Formula & Symmetry & System & Functional & Remark & (+/0) defect level above the top of the valence band [eV] \\
\hline
zirconium silicate & No. 88 & Zr interstitial (Zr_i) & ML-HSE06 hybrid DFT & further charges may be stable & 5.20 \\